These calculated values have been blurred a little, so none is exact

approximate HSE06 hybrid DFT predicts that a vacancy on the O sublattice complexed with Si on the Al site in theta-alumina [#12] has a binding energy (positive if they attract) (Si_Al(0) + v_O(0) → Si_Al–v_O(0)) of 1.55 eV.